Calculated results with some random noise added

Ca on Hf's site next to Ta on Hf's site in monoclinic HfO2 was studied in approximate HSE06 (remark: the host may rearrange around Ca_Hf(0)), where its binding energy for all-neutral constituents equals 3.33 eV.
Within approximate HSE06, a complex of Ti on the Ga sublattice and a single Be atom replacing Ga at nearest-neighbour separation in β-Ga2O3 is found to have a binding energy for Be_Ga(0) + Ti_Ga(+1) → Be_Ga–Ti_Ga(+1) of -0.03 eV.